* double perovskite barium indium niobate, substitutional carbon on the oxygen site (C_O): ML-r2SCAN with HSE06 band edges (remark: further charges may be stable) transition level above valence band (0/-1) 2.79 eV
* cubic IrSbTe in P2₁3, substitutional tin on the tellurium site (Sn_Te): ML-r2SCAN with HSE06 band edges (remark: further charges may be stable) transition level above valence band (0/-1) 0.19 eV
* tetragonal AtF₅ in I4/m, substitutional zirconium on the astatine site (Zr_At): ML-DD-RSH-CAM (remark: further charges may be stable) transition level above valence band (0/-1) 5.72 eV
* monoclinic Sr₂Sn₃O₈ in C2/m, hydrogen in an interstitial position (Hᵢ): ML-HSE06 hybrid DFT (remark: further charges may be stable) transition level above valence band (0/-1) 4.02 eV
* monoclinic Bi₄TiO₈ in C2/m, substitutional gallium on the titanium site (Ga_Ti): ML-r2SCAN with HSE06 band edges (remark: further charges may be stable) transition level above valence band (0/-1) 0.39 eV
* rhombohedral Zr(SeO₃)₂ (zirconium selenite) in R3̄, oxygen vacancy (V_O): ML-HSE06 hybrid DFT (remark: further charges may be stable) transition level above valence band (0/-1) 3.94 eV
* monoclinic ZnP₂S₆ in C2/c, substitutional aluminum on the zinc site (Al_Zn): ML-r2SCAN with HSE06 band edges (remark: further charges may be stable) transition level above valence band (0/-1) 1.90 eV
* orthorhombic RbAgSe₄ in P2₁2₁2₁, substitutional iodine on the selenium site (I_Se): ML-HSE06 hybrid DFT (remark: further charges may be stable) transition level above valence band (0/-1) 1.09 eV
* monoclinic SrYF₅ in C2/c, substitutional lithium on the strontium site (Li_Sr): ML-r2SCAN with HSE06 band edges (remark: further charges may be stable) transition level above valence band (0/-1) 2.46 eV
* tetragonal AgCd₂AlS₄ in I4̄2m, substitutional arsenic on the sulfur site (As_S): ML-r2SCAN+rVV10 with HSE06 band edges (remark: further charges may be stable) transition level above valence band (0/-1) 1.40 eV
* rhombohedral Bi₂Se₂S in R3m, substitutional magnesium on the bismuth site (Mg_Bi): ML-r2SCAN+rVV10 with HSE06 band edges (remark: further charges may be stable) transition level above valence band (0/-1) 0.02 eV
* orthorhombic LiLaO₂ in Pna2₁, substitutional carbon on the oxygen site (C_O): ML-DD-RSH-CAM (remark: further charges may be stable) transition level above valence band (0/-1) 4.21 eV